compound  symmetry  system  functional  remark  result
SrSnO3  R-3  interstitial Sn, in the growth that favours it most  ML-r²SCAN with HSE06 band edges  further charges may be stable  defect formation energy E^f for a mid-gap Fermi level 1.64 eV
orthorhombic HfMn2Se4  Cmmm  substitutional phosphorus impurity at the selenium site (P_Se), at the allowed chemical potentials that minimize its formation energy  ML-r²SCAN with HSE06 band edges  further charges may be stable  defect formation energy E^f for a mid-gap Fermi level 0.79 eV
monoclinic KS6UV  P21/c  substitutional nitrogen impurity at the sulfur site (N_S)  an ML model of the study of a defect (r²SCAN, against HSE06's band edges)  further charges may be stable  defect formation energy for a midgap Fermi level, minimized over the allowed atomic chemical potentials 2.42 eV
rhombohedral As4HgIn4Se  R3m  substitutional gadolinium impurity at the indium site (Gd_In), at the allowed chemical potentials that minimize its formation energy  ML-r²SCAN+rVV10 with HSE06 band edges  further charges may be stable  defect formation energy E^f for a mid-gap Fermi level 1.53 eV
cubic AgAl5S8  F-43m  substitutional phosphorus impurity at the sulfur site (P_S)  an ML model of the study of a defect (r²SCAN, against HSE06's band edges)  further charges may be stable  defect formation energy for a midgap Fermi level, minimized over the allowed atomic chemical potentials 0.86 eV
orthorhombic SeSn  Pnma  substitutional fluorine impurity at the selenium site (F_Se), at the allowed chemical potentials that minimize its formation energy  ML-r²SCAN+rVV10 with HSE06 band edges  further charges may be stable  defect formation energy E^f for a mid-gap Fermi level 0.86 eV
monoclinic LaO4V  -  substitutional manganese impurity at the vanadium site (Mn_V), at the allowed chemical potentials that minimize its formation energy  ML-r²SCAN with HSE06 band edges  further charges may be stable  defect formation energy E^f for a mid-gap Fermi level 0.83 eV
monoclinic Fe7GaO12  C2/c  iron interstitial (Fe_i), at the allowed chemical potentials that minimize its formation energy  ML-r²SCAN with HSE06 band edges  further charges may be stable  defect formation energy E^f for a mid-gap Fermi level 1.04 eV
tetragonal AgMg2ScSe4  I-4m2  cobalt at an interstitial site (Co_i)  an ML model of the study of a defect (r²SCAN+rVV10, against HSE06's band edges)  further charges may be stable  defect formation energy for a midgap Fermi level, minimized over the allowed atomic chemical potentials 1.91 eV
CaSe  F-43m  Se vacancy, in the growth that favours it most  ML-r²SCAN with HSE06 band edges  further charges may be stable  defect formation energy E^f for a mid-gap Fermi level 0.89 eV
monoclinic Ag3S2SbSe2  C2  hydrogen at an interstitial site (H_i)  an ML model of the study of a defect (r²SCAN+rVV10, against HSE06's band edges)  further charges may be stable  defect formation energy for a midgap Fermi level, minimized over the allowed atomic chemical potentials 1.04 eV
GeS2  P42/nmc  F on S's site, in the growth that favours it most  ML-r²SCAN+rVV10 with HSE06 band edges  further charges may be stable  defect formation energy E^f for a mid-gap Fermi level 1.09 eV
NaLi2P  Fm-3m  P vacancy, in the growth that favours it most  ML-r²SCAN with HSE06 band edges  further charges may be stable  defect formation energy E^f for a mid-gap Fermi level 0.74 eV
Sc2O3  R-3c  interstitial Cl  an ML model of the study of a defect (r²SCAN, against HSE06's band edges)  further charges may be stable  defect formation energy for a midgap Fermi level, minimized over the allowed atomic chemical potentials 4.96 eV
tetragonal AlKS2  I-42d  sulfur interstitial (S_i), at the allowed chemical potentials that minimize its formation energy  ML-r²SCAN with HSE06 band edges  further charges may be stable  defect formation energy E^f for a mid-gap Fermi level 0.94 eV
monoclinic Ba4Cu2O27Se2Si12  P21/c  copper-site vacancy (V_Cu), at the allowed chemical potentials that minimize its formation energy  ML-r²SCAN with HSE06 band edges  further charges may be stable  defect formation energy E^f for a mid-gap Fermi level -0.02 eV
hexagonal Au2Ca3N10Sr9  P63/mcm  substitutional scandium impurity at the calcium site (Sc_Ca), at the allowed chemical potentials that minimize its formation energy  ML-r²SCAN with HSE06 band edges  further charges may be stable  defect formation energy E^f for a mid-gap Fermi level 0.70 eV
tetragonal AgGeLiO2  P42/mnm  germanium-site vacancy (V_Ge), at the allowed chemical potentials that minimize its formation energy  ML-r²SCAN with HSE06 band edges  further charges may be stable  defect formation energy E^f for a mid-gap Fermi level 2.37 eV
AgInSeS  Cc  As on Se's site, in the growth that favours it most  ML-r²SCAN+rVV10 with HSE06 band edges  further charges may be stable  defect formation energy E^f for a mid-gap Fermi level 1.13 eV
monoclinic AgAsCsSe3  P21/c  substitutional scandium impurity at the silver site (Sc_Ag)  an ML model of the study of a defect (r²SCAN+rVV10, against HSE06's band edges)  further charges may be stable  defect formation energy for a midgap Fermi level, minimized over the allowed atomic chemical potentials 1.96 eV
orthorhombic As6Ba2GaGe4In  Pnma  substitutional magnesium impurity at the germanium site (Mg_Ge), at the allowed chemical potentials that minimize its formation energy  ML-r²SCAN with HSE06 band edges  further charges may be stable  defect formation energy E^f for a mid-gap Fermi level 0.82 eV
monoclinic Ag2In2S3Se  C2  substitutional fluorine impurity at the selenium site (F_Se), at the allowed chemical potentials that minimize its formation energy  ML-r²SCAN+rVV10 with HSE06 band edges  further charges may be stable  defect formation energy E^f for a mid-gap Fermi level 1.02 eV
trigonal Mo2S3Se  P3m1  substitutional tantalum impurity at the molybdenum site (Ta_Mo), at the allowed chemical potentials that minimize its formation energy  ML-r²SCAN+rVV10 with HSE06 band edges  further charges may be stable  defect formation energy E^f for a mid-gap Fermi level -0.37 eV
monoclinic ScSe2  C2/m  hydrogen at an interstitial site (H_i)  an ML model of the study of a defect (r²SCAN, against HSE06's band edges)  further charges may be stable  defect formation energy for a midgap Fermi level, minimized over the allowed atomic chemical potentials 1.35 eV